formula, space group, functional, remark, estimated band gap [eV]
Rb3CuBr5, I422, ML-r2SCAN+U+rVV10, -, 0.70
NbNa2TlS4, P-421c, ML-r2SCAN+rVV10, -, 2.47
PuNaCsCl4F2, P21, ML-r2SCAN+rVV10, -, 1.23
CeLaRb2Se4, P-3m1, ML-r2SCAN+rVV10, -, 1.00
Sn2GeAs4, Fmm2, ML-optB86b-vdW, -, 0.00
Mg6Ni2Pd, P-31m, ML-r²SCAN, -, 0.00
HfGeCl6, P-31c, ML-r2SCAN+rVV10, -, 3.55
Au3Mg6Cl2O6F, I-4, ML-r²SCAN, -, 1.40
Ba5LiSe3, P4/nmm, ML-r2SCAN+rVV10, -, 0.00
GaCoAgBS4, P2/m, ML-r2SCAN+rVV10, -, 0.72
ReTl2Cl4F2, C2/m, ML-r2SCAN+rVV10, -, 1.78
Hg12Hf7Ni, R-3, ML-r2SCAN+rVV10, -, 0.00
Li4In4Sn, I4/mmm, ML-r2SCAN+rVV10, -, 0.00
CrCl2F, C2/m, ML-r2SCAN+rVV10, -, 2.34
Y13Si9Sn3C2, Cmmm, ML-r²SCAN, -, 0.00
TiRb2As2, I-4, ML-r2SCAN+rVV10, -, 0.68
Ni8YGe2, C2/m, ML-r²SCAN, -, 0.00
Mo2Pt2C3, C2/m, ML-r²SCAN, -, 0.00
Mg3Sm2Li3CsTe3S5, P1, ML-r2SCAN+rVV10, 4f levels left out, 2.24
Y2Pd4InGe3, P-4m2, ML-r²SCAN, -, 0.00
CaSrNa2Cl6, R3, ML-r2SCAN+rVV10, -, 6.18
TiRe2Si2, Cm, ML-r²SCAN, -, 0.00
BaLa3Mg, C2/m, ML-r²SCAN, -, 0.00
Ag2PdBa2, C2/m, ML-r²SCAN, -, 0.00